A fitted model's guesses

Formula & Functional & Remark & Ideal work of separation [J/m²] \\
\hline
Fm-3m Ag(111) on Pn-3m SiC2N4(111) & ML-r²SCAN+rVV10 & this method failed a lab check & 0.8 \\
TaN(10$\bar{1}$0) [P$\bar{6}$2m]/cubic HoAs(100) interface & ML-r²SCAN+rVV10 & this method failed a lab check & 2.4 \\
P-4m2 InGaP2(112) [zincblende (110)] on Pm-3m TbMg(100), fit 2 & ML-r²SCAN+rVV10 & this method failed a lab check & 2.6 \\
hexagonal CdS(11$\bar{2}$0)/tetragonal ZrO$_{2}$(100) interface & ML-r²SCAN+rVV10 & this method failed a lab check & 0.8 \\
orthorhombic GeAsSe(001)/hexagonal AlN(11$\bar{2}$0) interface & ML-r²SCAN+rVV10 & this method failed a lab check & 0.5 \\
cubic Pt(100)/cubic LuRh$_{2}$(111) interface & ML-r²SCAN+rVV10 & this method failed a lab check & 5.2 \\
P6/mmm TiB2(0001) on P42/nmc HfO2(101) & ML-r²SCAN+rVV10 & this method failed a lab check & 2.6 \\
orthorhombic Ir$_{2}$Si(010)/rhombohedral RbErS$_{2}$(10$\bar{1}$4) interface & ML-r²SCAN+rVV10 & this method failed a lab check & 1.3 \\
cubic BAs(110)/tetragonal ZnGeP$_{2}$(110) interface & ML-r²SCAN+rVV10 & this method failed a lab check & 1.5 \\
P4/nmm SnO(001) on P63mc CdS(10-10) & ML-r²SCAN+rVV10 & this method failed a lab check & 0.3 \\
P213 RhSi(110) on P63/mmc MoSe2(0001) & ML-r²SCAN+rVV10 & this method failed a lab check & 0.5 \\
Pmmm KAuO2(010) on Fd-3m MgAl2O4(100) & ML-r²SCAN+rVV10 & this method failed a lab check & 0.9 \\
cubic Yb(100)/tetragonal BaNb$_{4}$O$_{6}$(001) interface & ML-r²SCAN+rVV10 & this method failed a lab check & 2.2 \\
cubic Na(110)/rhombohedral Cs$_{2}$O(0001) interface & ML-r²SCAN+rVV10 & this method failed a lab check & 0.1 \\
Fm-3m Na2S(110) on I-42d AgGaSe2(101) & ML-r²SCAN+rVV10 & this method failed a lab check & 0.7 \\
tetragonal Ba$_{3}$In$_{2}$O$_{6}$(001)/Ti$_{2}$B(211) [I4/mcm] interface & ML-r²SCAN+rVV10 & this method failed a lab check & 2.4 \\
P63/mmc InGaO3(0001) on Pm-3m VRh3(100) & ML-r²SCAN+rVV10 & this method failed a lab check & 2.9 \\
hexagonal Ti(0001)/cubic MgSc$_{2}$S$_{4}$(100) interface & ML-r²SCAN+rVV10 & this method failed a lab check & 2.3 \\
cubic Au(111)/hexagonal BaAgP(0001) interface & ML-r²SCAN+rVV10 & this method failed a lab check & 1.1 \\
hexagonal Nb$_{3}$Se$_{4}$(10$\bar{1}$0)/tetragonal LaOBr(001) interface & ML-r²SCAN+rVV10 & this method failed a lab check & 0.4 \\
rhombohedral Bi$_{2}$Te$_{2}$S(0001)/cubic Ga$_{2}$O$_{3}$(110) interface & ML-r²SCAN+rVV10 & this method failed a lab check & 0.4 \\
cubic Cu$_{3}$TaTe$_{4}$(100)/cubic InSb(110) interface & ML-r²SCAN+rVV10 & this method failed a lab check & 0.5 \\
Im-3m Fe(100) on Fd-3m Lu2Ti2O7(110) & ML-r²SCAN+rVV10 & this method failed a lab check & 1.3 \\
TiSi$_{2}$(001) [Fddd]/monoclinic LaNbO$_{4}$(010) interface & ML-r²SCAN+rVV10 & this method failed a lab check & 1.2 \\
P-6m2 NbN(10-10) on P63/mmc Nb2AlC(0001) & ML-r²SCAN+rVV10 & this method failed a lab check & 4.5 \\
4H SiC(10$\bar{1}$0)/tetragonal NaMgAs(001) interface & ML-r²SCAN+rVV10 & this method failed a lab check & 0.9 \\
cubic SrS(100)/cubic TiN(100) interface, lattice match 2 & ML-r²SCAN+rVV10 & this method failed a lab check & 0.6 \\
Fm-3m Al(100) on I41/a SrMoO4(001) & ML-r²SCAN+rVV10 & this method failed a lab check & 0.8 \\
tetragonal CuInSe$_{2}$(110)/cubic GaP(110) interface & ML-r²SCAN+rVV10 & this method failed a lab check & 1.4 \\
cubic Ca(110)/tetragonal CuInSe$_{2}$(110) interface & ML-r²SCAN+rVV10 & this method failed a lab check & 2.2 \\
cubic DyH$_{2}$(111)/orthorhombic BaCeO$_{3}$(010) interface & ML-r²SCAN+rVV10 & this method failed a lab check & 1.3 \\
orthorhombic Cu$_{2}$SnTe$_{3}$(010)/cubic ZnSe(110) interface & ML-r²SCAN+rVV10 & this method failed a lab check & 0.4 \\